| Compound | Space group | System | Functional | Remark | Result |
|---|---|---|---|---|---|
| Ga4B6O15 | R3 | at 300 K | ML-r2SCAN | - | isotopically pure κph 8 W/(m K) |
| Ni3CuO7 | P-1 | Cu_Ni defect | ML-HSE06 | further charges may be stable | (0/-) level relative to the valence band maximum 0.8 eV |
| CuAl2ZrBr8Cl2 | P-1 | - | ML-HSE06 | - | clamped-ion dielectric permittivity ε(∞) 3.3 |
| Mo2Ti7C6Sb2 | C2/m | - | ML-r2SCAN | - | elastic shear modulus 100 GPa |